Learned estimates of DFT results for possibly hypothetical materials

[ML-r2SCAN+rVV10] FeSe2 [Pnnm], (101) facet: VBM depth below vacuum = 4.93 eV
[ML-r2SCAN] Ta4Si3 [Fmmm], Ta–Si exchange defect, charge: 0: ΔE for site exchange of a nearby atom pair = 3.58 eV
[ML-r2SCAN+rVV10] Co(10-10) (P6_3/mmc)/Bi2O2Se(103) (I4/mmm) (remark: this method failed a lab check): W_sep = 1.76 J/m^2
[ML-r2SCAN+rVV10] Y2Cu2Pr [I4/mmm], (103) facet: specific surface energy = 1.23 J/m^2